Rough figures, taken from calculations and perturbed at random

## GeO2 [P42/mnm], Zr migration by the vacancy mechanism, rutile, on Ge's site, paired with a vacancy of Ge, charge -4
approximate HSE06 hybrid DFT results
E<sub>mig</sub> along [1 1 0]: 3.42 eV

## monoclinic hafnium dioxide, titanium–oxygen defect pair (Ti<sub>Hf</sub>–O<sub>i</sub>)
approximate HSE06 hybrid DFT results
pairing energy for (Ti<sub>Hf</sub>-O<sub>i</sub>)<sup>0</sup> formed from Ti<sub>Hf</sub><sup>0</sup> + O<sub>i</sub><sup>0</sup> (> 0 is attractive): -0.12 eV